YNbPt2Sn2 (Pmn21) / ML-r²SCAN+SOC / spin-splitting energy ΔE (VB) 0.5 meV
CaCo(SO4)2 (P42/m) / ML-r²SCAN+SOC / spin-splitting energy ΔE (VB) 0.0 meV
SnSeO3 (R-3c) / ML-r²SCAN+SOC / spin-splitting energy ΔE (VB) 0.0 meV
C12H8SrNO2 (Fdd2) / ML-r²SCAN+SOC / spin-splitting energy ΔE (VB) 0.0 meV
C5H4RaN2O5 (P-1) / ML-r²SCAN+SOC / spin-splitting energy ΔE (VB) 0.0 meV
Ba7Ca5W4N16 (P21) / ML-r²SCAN+SOC / spin-splitting energy ΔE (VB) 0.0 meV
C3H9Al3FO14P3 (Cc) / ML-r²SCAN+SOC / spin-splitting energy ΔE (VB) 0.0 meV
Cs2NaAgSe2 (Ibam) / ML-r²SCAN+SOC / spin-splitting energy ΔE (VB) 0.0 meV
KNaGa3AgF12 (C2/c) / ML-r²SCAN+SOC / spin-splitting energy ΔE (VB) 0.0 meV
CuCsTe2 (I-42d) / ML-r²SCAN+SOC / spin-splitting energy ΔE (VB) 5.6 meV
Sr3Cu4SnSb4S12 (P-1) / ML-r²SCAN+SOC / spin-splitting energy ΔE (VB) 0.0 meV
Na6PdO5 (I4mm) / ML-r²SCAN+SOC / spin-splitting energy ΔE (VB) 0.1 meV